Estimates for ideal, clean interfaces

Pm-3m RbAu(100) on P4/nmm PrOI(001) / ML-r2SCAN+rVV10 / work of separation: 0.28 J/m²
Mo₃Te₄ (011̄2) on top of MgAg (110) / ML-r2SCAN+rVV10 / work of separation: 0.92 J/m²
Cu(001) on NaTaO3(001) (orthorhombic perovskite structure) / ML-r2SCAN+rVV10 (remark: this method failed a lab check: a work of adhesion's change between two substrates) / work of separation: 0.89 J/m²
Cu₂GeTe₃ (121) on top of TaSe₃ (001) / ML-r2SCAN+rVV10 / work of separation: 0.49 J/m²